Estimated by a model fitted to DFT

* monoclinic ZrO2, first-neighbour pair formed by N occupying one O site and an empty Zr lattice site: ML-estimated HSE06 neutral binding energy 4.47 eV
* baddeleyite-type HfO2, substitutional I on the O site immediately neighbouring Y on the Hf sublattice: surrogate HSE06 (remark: shallow levels aren't counted) CBM-referenced depth of ε(+6/+4) 5.25 eV
* SiC (F-43m), Cl migration by the vacancy mechanism, 3C, on Si's site, paired with a vacancy of Si, charge +1: ML-predicted HSE06 migration barrier 5.83 eV